# Properties predicted by machine learning for real and hypothetical materials

formula & functional & remark & barrier height ΦBn [eV] \\
\hline
monolayer WSSe (Se side down)/TiN(100) interface & ML-r2SCAN+rVV10 with HSE06 band edges & this method failed a lab check & 0.27 \\
monolayer SnO/1T-TaSe₂ interface & ML-r2SCAN+rVV10 with HSE06 band edges & this method failed a lab check & 2.66 \\
monolayer GeS/Ti₂CCl₂ interface & ML-r2SCAN+rVV10 with HSE06 band edges & this method failed a lab check & 1.59 \\
monolayer PtTe2 on Td-MoTe2 & ML-r2SCAN+rVV10 with HSE06 band edges & this method failed a lab check & 0.85 \\
monolayer GaTe/Td-MoTe₂ interface & ML-r2SCAN+rVV10 with HSE06 band edges & this method failed a lab check & 1.21 \\
monolayer SnO/In(001) interface & ML-r2SCAN+rVV10 with HSE06 band edges & this method failed a lab check & 1.67 \\
monolayer phosphorene/ZrSiS interface & ML-r2SCAN+rVV10 with HSE06 band edges & this method failed a lab check & 0.85 \\
monolayer ZrSe₃/RuO₂(110) interface & ML-r2SCAN+rVV10 with HSE06 band edges & this method failed a lab check & 0.58 \\
monolayer GeS on CuZn(110) & ML-r2SCAN+rVV10 with HSE06 band edges & this method failed a lab check & 1.07 \\
monolayer MoTe₂/Sn(100) interface & ML-r2SCAN+rVV10 with HSE06 band edges & this method failed a lab check & 0.56 \\
monolayer phosphorene on 1T-TaSe2 & ML-r2SCAN+rVV10 with HSE06 band edges & this method failed a lab check & 1.11 \\
monolayer GeS/Ta₂Se interface & ML-r2SCAN+rVV10 with HSE06 band edges & this method failed a lab check & 0.81 \\
monolayer GaS/Hf(0001) interface & ML-r2SCAN+rVV10 with HSE06 band edges & this method failed a lab check & 1.67 \\
monolayer WSSe (Se side down)/RhTe₂ interface & ML-r2SCAN+rVV10 with HSE06 band edges & this method failed a lab check & 1.48 \\
monolayer α-In2Se3 (octahedral In down) on TiS2 & ML-r2SCAN+rVV10 with HSE06 band edges & this method failed a lab check & 0.47 \\
monolayer ZrSe₃/ZrN(100) interface & ML-r2SCAN+rVV10 with HSE06 band edges & this method failed a lab check & 0.29 \\